Read every value below as a machine-learned estimate of what the stated method would give, not as a calculation or measurement. Some random noise has been added.

Checked the ML-HSE06 defect-pair binding energy (all species neutral, positive for attraction) for a single Li interstitial as a nearest neighbour of the Zn_Si substitutional defect in Si (Fd-3m) and got 1.8 eV.
For reference, the ML-HSE06 binding energy (cost of moving the two defects far apart, all species neutral) for substitutional Al on the Ge site with interstitial Mn as its nearest neighbour in Ge is 1.5 eV.
Property: neutral complex binding energy; system: substitutional Ca next to an extra Ta atom between lattice sites in Ge; ML-HSE06 value: about 2.3 eV.
ML-HSE06 predicts the defect binding energy (pair and separate parts all uncharged, positive means bound) for a defect pair in SiGe, ordered as zinc blende (the real alloy is random) with the Se-on-Si substitution next to one Nb atom in an interstitial position to be 0.83 eV.
In this work, the neutral binding energy (referenced to the two isolated neutral defects, positive if pairing is favoured) for interstitial Ti and a substitutional Al atom in adjacent positions in the Ge (Fd-3m) lattice at the ML-HSE06 level is about 1.43 eV.
Question: For the nearest-neighbour configuration of interstitial Hf and Fe at a site normally held by Ge in SiGe (F-43m), what is the defect binding energy (pair and separate parts all uncharged, positive means bound) in ML-HSE06? Answer: 2.7 eV.
The ML-HSE06 sequential binding energy (energy with which the preformed neutral cluster holds one further neutral interstitial) for an interstitial C atom trapped by a monovacancy with three N substituted in its first shell in silicon is 1.1 eV.
The ML-HSE06 functional places the trap binding energy (last interstitial only, all species neutral, positive if trapped) for a dopant-vacancy complex of composition S2V in Ge (Fd-3m) after capturing a single O interstitial at 1.6 eV.
As for SiGe, ordered as zinc blende (the real alloy is random) with a single Be atom replacing Ge sitting right next to an interstitial Pt atom, the binding energy (cost of moving the two defects far apart, all species neutral) with ML-HSE06 comes out at 1.56 eV.
[ML-HSE06] The binding energy (separated minus paired, all defects neutral) for Ru at an interstitial site immediately neighbouring the Fe_Si substitutional defect in SiGe, ordered as zinc blende (the real alloy is random) is 1.70 eV.
Estimated binding energy (cost of moving the two defects far apart, all species neutral) for the Ag interstitial paired with an interstitial Li atom at nearest-neighbour distance in Si (Fd-3m) (ML-HSE06): 0.47 eV.
This section concerns an extra Ni atom between lattice sites immediately neighbouring Li on the Si sublattice in SiGe, whose binding energy (drop in energy from two distant neutral defects to one neutral pair) in ML-HSE06 is 2.1 eV.
The value we adopt for the ML-HSE06 binding energy (drop in energy from two distant neutral defects to one neutral pair) of SiGe, ordered as zinc blende (the real alloy is random) containing substitutional N on the Si site and interstitial C as nearest neighbours is 2.6 eV.
ML-HSE06 puts the pair stabilization energy (energy saved by combining two neutral defects into a neutral complex) for the nearest-neighbour configuration of As occupying one Si site and Pd on the Ge sublattice in SiGe (F-43m) at 1.9 eV.
For the attachment energy (one extra neutral interstitial joining a neutral cluster, positive if bound) of an extra Ta atom between lattice sites held at a vacancy decorated with four N on adjacent substitutional sites in silicon, ML-HSE06 yields about 1.14 eV.
Method: ML-HSE06; property: full dissociation energy (cost of separating the cluster into a vacancy and individual dopants, all neutral); structure: the dopant-decorated vacancy Bi2V in silicon; value: 3.76 eV.
